A fitted model's guesses.

[ML-r²SCAN] monoclinic SnIn₂BaSe₆ in C2/m: r2SCAN-calculated ε_inf = 7.1
[ML-HSE06] trigonal OsMnRbO₆ in P312: electronic contribution to the dielectric constant = 5.0
[ML-r²SCAN and r²SCAN+rVV10] monoclinic Mg₃Se₂S₂ in C2/m: electronic contribution to the dielectric constant = 5.9
[ML-HSE06] tetragonal Ti₄Nd₂PbO₁₂ in I4/mmm: electronic contribution to the dielectric constant = 5.6
[ML-HSE06] cubic MnTl₂Cl₆ in Fm3̄m: electronic contribution to the dielectric constant = 4.6
[ML-HSE06, on the structure from r²SCAN+U] monoclinic RbAlY₂O₆ in P2₁/c: electronic contribution to the dielectric constant = 3.1
[ML-r²SCAN] monoclinic Ir₂Cu₃TlHfS₇ in P2/m: electronic contribution to the dielectric constant = 12
[ML-HSE06+D3] InSCl in R3m: electronic contribution to the dielectric constant = 4.5